ML estimates for materials that may not exist (not calculations).

K3LaP2S8 [P2_1/c] was studied in ML-HSE06+D3, where its E_f equals -1.25 eV per atom.
RhYH4 [P-1] was studied in ML-r²SCAN, where its E_f equals -0.60 eV per atom.
SrLaScO4 [Cmc2_1] was studied in ML-r²SCAN, where its E_f equals -3.60 eV per atom.
Within ML-r²SCAN, NbFe2Rh3 [Cmmm] is found to have an E_f of -0.31 eV per atom.